Estimates, from a fitted model

ML-estimated band gap [electronvolts]
H2GeCl6, 5.30
Tl2O2.97S0.03, 2.33
Br3H2LiO9, 5.26
Cs3Sb0.46Bi1.54Cl9, 2.92
SrCu0.2Pd2.8O4, 0.26
Te2.29Se0.71Ga3, 1.54
AgSbSe0.6S1.4, 1.59
Na3Nd3S6Te2Zr, 1.80
Al4O4Si, 3.59
SrHBr0.3Cl0.7, 4.74
P2S5, 3.08
B6K2O22Sm4Ti3, 3.55
CoC2S1.85N2O0.15 (C2/m, monoclinic), 3.12
AsNdS4, 2.42
Cs2Ge3HgS8 (P21/c, monoclinic), 2.86
In0.15B5.85P, 3.15